formula; symmetry; case; method; remark; result
Mg4Ru5; I4/m; -; ML-PBEsol; -; resistivity at 300 K 52 μΩ cm
Rb3K2PuI9; Pc; -; ML-r2SCAN+rVV10; -; mean electron mass 13 electron masses
C26H48N2O4; P-1; -; ML-HSE06; -; estimated band gap 5.1 eV
Sr2YCu2FeO7; Ima2; -; ML-r2SCAN+U and HSE06; -; electronic permittivity 4.6
Zn2GeF8; C2/m; temp. 300 K; ML-r2SCAN; -; isotopically pure lattice thermal conductivity 4 W/(m K)
CaZnNF; P4/nmm; antisite nitrogen on the fluorine sublattice (N(F)); ML-r2SCAN with HSE06 band edges; further charges may be stable; transition level above valence band (+1/0) 0.3 eV
Cd2CaAl6O12(10-10) slab; R-3c; from the bulk band edges; ML-HSE06; -; ionization potential 7.7 eV
interface between La5Si3 and diamond(111); -; -; ML-r2SCAN with HSE06 band edges; this method failed a lab check; electron barrier 4.0 eV
Zn2CoPt; Pm-3m; Zn and Pt on each other's sites, charge: 0; ML-r2SCAN; -; energy to exchange two nearby atoms 1.0 eV
GaAs0.125Sb0.875/GaAs0.1875Sb0.8125 on InAs(110); -; -; ML-HSE06 + spin-orbit coupling; this method failed a lab check; electron barrier from the first layer into the second -0.1 eV
Si3GePb2O10; P42/mbc; interstitial Ge; ML-r2SCAN with HSE06 band edges; further charges may be stable; transition level above valence band (+1/0) 3.0 eV
RhSi(100) (P2_13)/Cu(110) (Fm-3m) interface, coincidence cell 3; -; -; ML-r2SCAN+rVV10; this method failed a lab check; work of separation 2.9 J/m²
amorphous Al0.41Sr0.36Mg0.12Si0.11O1.32; -; -; ML-HSE06; a learned potential made the glass; estimated gap with tail states 4.9 eV
TmSi3O; P-31m; -; ML-r2SCAN+rVV10; -; bulk modulus 105 GPa
CuAlBr4; P-42c; copper vacancy (V(Cu)); ML-r2SCAN with HSE06 band edges; further charges may be stable; transition level above valence band (0/-1) 0.9 eV
amorphous Al0.9Zr0.1O1.33N0.15 on InGaAs2; -; -; ML-r2SCAN with hybrid band edges; "a learned potential made the glass; this method failed a lab check"; electron barrier 3.0 eV
amorphous silicon magnesium oxynitride (Si0.59Mg0.41O0.932N0.439); -; -; an ML model of a learned potential; -; density 2.7 g/cm³
GaGe3N5; P2_1; neutral nitrogen vacancy (V(N)), N-rich growth conditions; ML-r2SCAN; -; defect formation energy 2.3 eV
monolayer WS2 on Ta2Se; -; -; ML-r2SCAN+rVV10; -; unrelaxed work of separation 0.3 J/m²
InGaSb2; Pna21; In on Sb's site; ML-DD-RSH-CAM; further charges may be stable; transition level above valence band (+1/0) 0.1 eV
ScSiTe3; R-3; interstitial cobalt atom (Co(i)); an ML model of the study of a defect (r2SCAN+rVV10, against HSE06's band edges); further charges may be stable; defect's formation energy in mid-gap, under the growth that favours it 1.2 eV
Sc4FeTe; C2/c; -; ML-r2SCAN+rVV10; -; plasma frequency 1.4 eV
RuW2Te4; P1; -; ML-r2SCAN+rVV10; -; energy of formation -0.2 eV per atom
interface between W and Ge(110); -; -; ML-r2SCAN with HSE06 band edges; this method failed a lab check; electron barrier 0.5 eV